Estimates for ideal, clean interfaces

Crystal & Method & Remark & Work per unit area to separate the interface into two free surfaces [J/m²] \\
\hline
TaB (010) on top of CuInSe$_2$ (110) & surrogate r2SCAN+rVV10 & this method failed a lab check: work of separation & 2.8 \\
Fm-3m Cu(110) on Pm-3m NdZn(110) & surrogate r2SCAN+rVV10 & - & 2.8 \\